Task: estimate the ML-HSE06+SOC result for the Ge0.875Sn0.125/Si0.84375Ge0.15625 heterojunction (substrate: Si0.625Ge0.375(001)) (remark: this method failed a lab check).
Answer: valence-band edge of Ge0.875Sn0.125 above that of Si0.84375Ge0.15625 1.0 eV

Q: What does ML-HSE06+SOC give for the Zn0.25Mg0.75S0.4375Te0.5625/Hg0.6875Zn0.3125Se0.0625Te0.9375 heterojunction (substrate: MgTe(001)) (remark: this method failed a lab check)?
A: The valence-band edge of Zn0.25Mg0.75S0.4375Te0.5625 above that of Hg0.6875Zn0.3125Se0.0625Te0.9375 is -0.8 eV.

Task: estimate the ML-HSE06+SOC result for the AlAs/In0.0625Al0.0625Ga0.875As heterojunction (substrate: GaAs(001)) (remark: this method failed a lab check).
Answer: valence-band edge of AlAs above that of In0.0625Al0.0625Ga0.875As -0.6 eV

Task: estimate the ML-HSE06+SOC result for Al0.125Ga0.875N/In0.375Ga0.625N on Al0.125Ga0.875N(10−10) (remark: this method failed a lab check).
Answer: valence-band edge of Al0.125Ga0.875N above that of In0.375Ga0.625N -0.5 eV